Predictions of a model fitted to DFT for real and hypothetical materials (not first-principles results).

With ML-r2SCAN, we obtain for strontium arsenide (Sr<sub>3</sub>As<sub>2</sub>) (R-3c, #167) a conduction-band effective mass of 0.213 m_e.

With ML-r2SCAN, we obtain for Rb<sub>4</sub>FeSiBi<sub>2</sub>S<sub>9</sub> (P4<sub>2</sub>/nmc, #137) a r2SCAN-BTE orientationally averaged lattice thermal conductivity at 300 K in the isotopically pure limit of 0.54 W/m·K.

Calculations on NaAuCl<sub>2</sub>O<sub>4</sub> (I4mm, #107) with ML-r2SCAN and r2SCAN+rVV10 yield a static ε<sub>r</sub> of 5.06.

Calculations on the Cs<sub>2</sub>S(001)/SiC(100) (F-43m) heterointerface, lattice match 2 with ML-r2SCAN+rVV10 with HSE06 band edges yield an E<sub>v</sub>(film) - E<sub>v</sub>(substrate) of 0.04 eV.

Calculations on NiAl(110) bonded to BaWO<sub>4</sub>(001) with ML-r2SCAN+rVV10 with HSE06 band edges yield a Schottky barrier to the conduction band of 1.81 eV.

Calculations on neutral v<sub>S</sub> in Mg<sub>15</sub>PtS<sub>16</sub> (Im-3m, #229) (S-rich chemical potentials) with ML-r2SCAN+rVV10 yield an E<sub>f</sub> of 2.94 eV.

With ML-r2SCAN+rVV10, we obtain for TaSeBr3 (P2/c) a conduction-band effective mass of 2.02 m_e.

With ML-r2SCAN with HSE06 band edges, we obtain for Ni<sub>Sn</sub> in TiSn<sub>7</sub>O<sub>16</sub> (Immm, #71) (growth conditions giving the lowest defect formation energy) (remark: further charges may be stable) a formation energy ΔE<sub>f</sub> with the Fermi level at the center of the bandgap of 1.83 eV.

Calculations on a film of LaPt<sub>5</sub> on AlGaN<sub>2</sub>(000-1) with ML-r2SCAN with HSE06 band edges (remark: this method failed a lab check) yield a Schottky barrier to the conduction band of 3.00 eV.

Calculations on Au(110)/Cr<sub>3</sub>C(001) with ML-r2SCAN+rVV10 (remark: this method failed a lab check) yield an interfacial work of separation of 3.95 J/m².

Calculations on K2OCuH6 (I4/mmm) with ML-r2SCAN yield a hole mass of 1.40 m_e.

With ML-r2SCAN+rVV10, we obtain for HgSnSbAs (Cmmm, #65) a predicted bandgap of 0.00 eV.

Calculations on an isolated Ti solute atom in copper (Cu) (Fm-3m, #225) with ML-r2SCAN yield a solution energy relative to the elemental solute of 0.26 eV.

With ML-r2SCAN+rVV10, we obtain for a-Zn<sub>22.5</sub>W<sub>13.8</sub>O<sub>63.8</sub> (remark: a learned potential made the glass) a formation energy of -1.97 eV/atom.

Calculations on the (21-1) surface plane of LuAP (LuAlO<sub>3</sub>) (P2/c, #13) with ML-r2SCAN yield a surface energy of 1.49 J/m².

Calculations on the CaCl<sub>2</sub>(010)/Cu<sub>3</sub>TaTe<sub>4</sub>(110) heterointerface, lattice match 2 with ML-r2SCAN+rVV10 with HSE06 band edges yield an E<sub>v</sub>(film) - E<sub>v</sub>(substrate) of -3.46 eV.

Calculations on SrMg2ZnIn (I4mm) with ML-r2SCAN yield an intraband plasma frequency of 5.58 eV.

Calculations on RbSn<sub>3</sub>As<sub>3</sub> (Pnma, #62) with ML-r2SCAN, without spin-orbit coupling, averaged at 300 K, over all directions yield an avg. m<sub>h</sub>* of 0.60 m_e.

With ML-RPBE, we obtain for a (0001)-oriented Ti<sub>3</sub>Pt<sub>4</sub>GaGe<sub>4</sub> surface (R3m, #160) a RPBE adsorption energy of H of -0.18 eV.

With ML-r2SCAN+rVV10 with HSE06 band edges, we obtain for an Au(100) contact on ZnAl<sub>2</sub>Se<sub>4</sub>(100) (remark: this method failed a lab check) a Schottky barrier to the conduction band of 1.66 eV.

Calculations on a-Sn<sub>17.6</sub>In<sub>7.4</sub>Sr<sub>6.6</sub>Ge<sub>5.1</sub>O<sub>63.2</sub> with ML-r2SCAN+rVV10 (remark: a learned potential made the glass) yield an elastic modulus of 96 GPa.

With ML-r2SCAN, we obtain for As<sub>3</sub>Tc/ZrO<sub>2</sub> (remark: a learned potential made the glass) a W<sub>sep</sub> (unrelaxed) of 0.62 J/m².

Calculations on Cr8W7Se12S14 (P3) with ML-r2SCAN+rVV10 yield a ΔE<sub>f</sub> of -0.79 eV/atom.

With ML-r2SCAN, we obtain for Mg<sub>7</sub>Zn<sub>2</sub>InRh<sub>2</sub>Au<sub>10</sub> (Pmc2<sub>1</sub>, #26) an intraband plasma frequency of 5.41 eV.

Calculations on Hf in Ta at 700 K with ML-r2SCAN yield a free energy of solute segregation to grain boundaries of -0.44 eV.

Calculations on vanadium pentachloride (VCl<sub>5</sub>) (P-1, #2) with ML-r2SCAN+rVV10 (remark: without LO-TO splitting) yield a highest phonon wavenumber at q = 0 (without LO–TO splitting) of 436 cm^-1.

With ML-r2SCAN+rVV10, we obtain for monolayer ZrNCl on IrTe2 a W<sub>ad</sub> (unrelaxed) of 0.22 J/m².

With ML-r2SCAN+rVV10 with HSE06 band edges, we obtain for Pm-3m ThTe(110) on F-43m ZnS(110) (remark: this method failed a lab check) a Schottky barrier to the conduction band of 0.96 eV.

Calculations on K4CrF6 (R-3c) with ML-HSE06 yield a predicted bandgap of 3.57 eV.

Calculations on H<sub>i</sub> in Sr<sub>3</sub>MoN<sub>4</sub> (Pmn2<sub>1</sub>, #31) with ML-DD-RSH-CAM (remark: further charges may be stable) yield a (−1/0) acceptor level above the valence band of 3.00 eV.

With an ML model of a dielectric-dependent hybrid with spin–orbit coupling, we obtain for a β-Al<sub>x</sub>In<sub>1−x</sub>GaO<sub>3</sub> (x = 0.5)/β-(Al<sub>x</sub>Ga<sub>1−x</sub>)<sub>2</sub>O<sub>3</sub> (x = 0.125) heterostructure on a (010) β-AlGaO<sub>3</sub> substrate (remark: this method failed a lab check) an E<sub>c</sub>(second layer) - E<sub>c</sub>(first layer) of 0.47 eV.

With ML-r2SCAN, we obtain for the (100) surface of NiPO4 (Pna21) an adsorption energy of OH calculated with the r²SCAN functional of 1.16 eV.